Learned estimates of DFT results for materials that may not exist (not first-principles results)

scandium cobalt boride (ScCo$_{4}$B$_{4}$) (space group P4$_{2}$/nmc)
functional: ML-r²SCAN
universal anisotropic index: 0.50

scandium hafnium oxide (ScHf$_{4}$O$_{5}$) (space group I4/m)
functional: ML-r²SCAN
universal anisotropic index: 0.57

hafnium chromium silicide (Hf$_{6}$CrSi) (space group Pm$\bar{3}$)
functional: ML-r²SCAN
universal anisotropic index: 0.281

LaYCo2Ge2 (space group P4mm)
functional: ML-r²SCAN
universal anisotropic index: 0.98

MgPdP (space group P63/mmc)
functional: ML-r²SCAN
universal anisotropic index: 1.32

C$_{12}$H$_{10}$GaN$_{4}$O$_{6}$Te$_{2}$ (space group P$\bar{1}$)
functional: ML-r²SCAN+rVV10
universal anisotropic index: 5.5

lanthanum titanium oxide (La$_{4}$TiO$_{12}$) (space group Pm)
functional: ML-r²SCAN
universal anisotropic index: 0.86

calcium nickel silicide (Ca$_{2}$Ni$_{2}$Si) (space group Fdd2)
functional: ML-r²SCAN
universal anisotropic index: 0.42

Ti$_{2}$TaMo intermetallic (space group Immm)
functional: ML-r²SCAN
universal anisotropic index: 0.219

BaBiSi (space group P21/m)
functional: ML-r²SCAN+rVV10
universal anisotropic index: 1.82

Ag$_{5}$Zn$_{4}$ intermetallic (space group P$\bar{1}$)
functional: ML-r²SCAN
universal anisotropic index: 3.8

lanthanum yttrium hydride (LaY$_{3}$H$_{12}$) (space group R3)
functional: ML-r²SCAN
universal anisotropic index: 0.49

ZrTaTi$_{4}$ intermetallic (space group F$\bar{4}$3m)
functional: ML-r²SCAN
universal anisotropic index: 0.219

Zr$_{3}$Pt$_{4}$Al$_{2}$ intermetallic (space group P$\bar{6}$m2)
functional: ML-r²SCAN
universal anisotropic index: 0.74

LaYZnGa intermetallic (space group P4mm)
functional: ML-r²SCAN
universal anisotropic index: 0.90

P4SN6 (space group Pnnm)
functional: ML-r²SCAN
universal anisotropic index: 1.01